However they are worded, all statements below give machine-learned estimates of the named method's results, not calculations or measurements. Some random noise has been added.

Property: pair dissociation energy (energy needed to split the neutral pair into isolated neutral defects); system: BeO (P63mc) with a single Na interstitial sitting right next to C at a site normally held by O; ML-HSE06 value: about 5.5 eV.
The short answer is that the ML-HSE06 neutral binding energy (referenced to the two isolated neutral defects, positive if pairing is favoured) for bulk 2H-MoS2 with one Se atom in place of a host S atom sitting right next to an interstitial Pt atom is 0.5 eV.
As for the nearest-neighbour pair of Sn occupying one Ga site and Te at a site normally held by P in zinc-blende GaP, the pair dissociation energy (energy needed to split the neutral pair into isolated neutral defects) with ML-HSE06 comes out at about 0.5 eV.
ML-HSE06 predicts the binding energy (energy released when two neutral defects form a neutral pair) for a pair of adjacent defects in ZrSiO4 (I41/amd) comprising a single Be atom replacing Zr and the P_O substitutional defect to be 6.0 eV.
In the case of the P_In substitutional defect directly beside a single O vacancy in bixbyite In2O3, the binding energy (cost of moving the two defects far apart, all species neutral) from ML-HSE06 is -0.3 eV.
For reference, the ML-HSE06 pairing energy (isolated neutral defects minus neutral pair, positive if bound) for an added Ta atom on top of the layer immediately neighbouring one Co atom adsorbed on the sheet in monolayer MoS2 is 0.56 eV.
Next is Ti at a site normally held by Al with one C atom in place of a host O atom as its nearest neighbour in rhombohedral LaAlO3, where ML-HSE06 puts the neutral complex binding energy at 4.0 eV.
Question: For the 1NN complex of a vacancy left by a missing N atom with Sn at a site normally held by Si in Si2N2O, what is the binding energy (energy released when two neutral defects form a neutral pair) in ML-HSE06? Answer: 3.5 eV.
If ML-HSE06 is used for Hf on the Zr sublattice and substitutional Te on the O site side by side in zircon, ZrSiO4, the resulting pairing energy (isolated neutral defects minus neutral pair, positive if bound) is about 0.9 eV.
Entry for tetragonal SrTiO3 with a single Au interstitial sitting right next to one Ag atom in an interstitial position: ML-HSE06 binding energy (energy released when two neutral defects form a neutral pair) = 2.04 eV.
The ML-HSE06 data give the neutral complex binding energy for substitutional Te on the S site directly beside one Co atom adsorbed on the sheet in monolayer MoS2 as 0.3 eV.
In the ML-HSE06 description of Pt substituting for Zr immediately neighbouring a vacancy left by a missing Hf atom in Hf0.5Zr0.5O2 in hafnia's polar orthorhombic form, with Hf and Zr in alternate (001) planes, the pair stabilization energy (energy saved by combining two neutral defects into a neutral complex) is 0.5 eV.
Estimated pairwise binding energy for a defect pair in BeO (P63mc) with the Ga-on-Be substitution next to substitutional F on the O site (remark: all defects neutral) (ML-HSE06): 1.2 eV.
ML-HSE06 puts the defect-pair binding energy for a pair of adjacent defects in fluorite CaF2 comprising a single Si atom replacing F and a single Bi atom replacing Ca (remark: all defects neutral) at about 3.1 eV.
Applied to rhombohedral LaAlO3 containing W at an interstitial site and B at a site normally held by Al as nearest neighbours, ML-HSE06 gives the pair binding strength (energy by which the neutral pair lies below its separate neutral constituents) as 3.5 eV.
Using ML-HSE06, we find that the pair binding energy (neutral charge states, negative if unbound) for substitutional Sn on the Te site and the Pt-on-Te substitution side by side in monolayer MoTe2 is 1.33 eV.
